Estimated by a model fitted to DFT

AlN, S-Fe pair (S_N–Fe_i) by ML-HSE06 -> binding energy of the complex for Fermi level in the middle of the gap (positive if bound) -0.5 eV
monoclinic HfO2 [P21/c, #14], pair made of a C-on-O substitution and an interstitial vanadium atom by surrogate HSE06 -> binding energy of the complex for (C_O–vanadium_i)[+] formed from C_O[−] + vanadium_i[2+] (positive if bound) 2.75 eV